Estimated by a model fitted to DFT

According to ML-estimated HSE06 hybrid DFT, the lanthanum–silver complex (La_Zn–Ag_Zn) in zincblende ZnS has an Eb (neutral pair from neutral constituents, energy cost of separating the pair) of 3.21 eV.
At the surrogate r2SCAN meta-GGA level, boron interstitial migration in polar orthorhombic HfO₂ (charge state +1) shows a migration barrier of 1.2 eV.
According to ML-estimated HSE06 hybrid DFT, a vacancy of Ga next to interstitial Li in wurtzite GaN [P63mc] (remark: shallow levels aren't counted) has a transition level ε(1+/0) measured from the VBM of 0.67 eV.
According to ML-predicted HSE06 hybrid DFT, B on Si's site next to a vacancy of Si in α-quartz SiO2 [P3221] has an Eb (neutral pair from neutral constituents, energy cost of separating the pair) of 1.58 eV.
According to ML-estimated HSE06 hybrid DFT, the silicon–nickel complex (Siᵢ–Niᵢ) in diamond cubic Si [Fd3̄m] has an Eb ((Niᵢ–Siᵢ)¹⁻ from Niᵢ⁰ + Siᵢ¹⁻, energy cost of separating the pair) of 0.84 eV.
According to ML-predicted HSE06 hybrid DFT, the zirconium–oxygen complex (Zr_Al–O_N) in 2H-AlN has an Eb ((O_N–Zr_Al)¹⁻ from O_N¹⁻ + Zr_Al⁰, energy cost of separating the pair) of 1.57 eV.
According to ML-r2SCAN meta-GGA, sulfur interstitial migration in bulk 2H-WSe₂ (charge state +2) has a migration barrier of 1.36 eV.
According to ML-predicted HSE06 hybrid DFT, Nb on Ga's site next to Si on As's site in zinc-blende GaAs [F-43m] has an Eb ((Nb_Ga–Si_As)¹⁻ from Nb_Ga⁰ + Si_As¹⁻, energy cost of separating the pair) of 0.07 eV.
According to ML-HSE06 hybrid DFT, the oxygen–manganese complex (O_Si–Mn_Si) in beta-SiC (remark: shallow levels aren't counted) has a transition level ε(1+/0) measured from the VBM of 1.27 eV.
At the surrogate HSE06 hybrid DFT level, the cobalt–silicon complex (Coᵢ–Si_Ge) in alpha-Ge shows an Eb ((Si_Ge–Coᵢ)¹⁺ from Si_Ge⁰ + Coᵢ¹⁺, energy cost of separating the pair) of 0.04 eV.
According to ML-r2SCAN meta-GGA, chromium interstitial migration in tetragonal ZrO₂ (charge state +3) has a migration barrier of 2.4 eV.
According to estimated HSE06 hybrid DFT, the cobalt–tantalum complex (Coᵢ–Ta_Hf) in HfZrO₄ [Pc] (an ordered alloy) has an Eb (neutral pair from neutral constituents, energy cost of separating the pair) of 0.46 eV.
According to ML-estimated HSE06 hybrid DFT, the copper–phosphorus complex (Cuᵢ–P_C) in C [Fd3̄m] has an Eb (neutral pair from neutral constituents, energy cost of separating the pair) of 2.23 eV.
According to estimated HSE06 hybrid DFT, the cadmium–carbon complex (Cd_B–C_N) in c-BN has an Eb (neutral pair from neutral constituents, energy cost of separating the pair) of 1.47 eV.